ML-r2SCAN+U predicts that MnV5(WO4)6 [P1] has a bulk modulus of 170 GPa.